# A fitted model's guesses for possibly hypothetical materials (not simulated directly)

HfThAs [I4/mmm], (112) surface | an ML model of the study of adsorption in HSE06+D4 (starting from r2SCAN's structures) | HSE06-D4 Ead of F -3.1 eV
MnMo3S6 [Fmmm], (110) surface | an ML model of the study of adsorption in HSE06 (starting from r2SCAN's structures) | HSE06-calculated oxygen adsorption energy ΔE_O 0.7 eV
cubic PtNi3C [Pm-3m], (211)-oriented surface | ML-r2SCAN | E_ads(H) from r2SCAN -0.7 eV
InZr3N2 [P63/mmc], (10-10) surface | ML-RPBE | RPBE-calculated hydrogen adsorption energy ΔE_H* -0.6 eV
orthorhombic AlZnCsAs2 [Cmme], (201)-oriented surface | an ML model of the study of adsorption in HSE06 (starting from r2SCAN+rVV10's structures) | HSE06-calculated sulfur adsorption energy ΔE_S -0.5 eV
Ti2MnIn2O9 [Cmc21], (110) surface | an ML model of the study of adsorption in HSE06+D4 (starting from r2SCAN's structures) | HSE06-D4 Ead of F 1.1 eV
RhIrIn2 [Fm-3m], (110) surface | ML-r2SCAN | E_ads(N) from r2SCAN 0.4 eV
rhombohedral Tc3NiO8 [R-3m], (01-18)-oriented surface | ML-RPBE | RPBE-calculated chlorine adsorption energy ΔE_Cl* -0.5 eV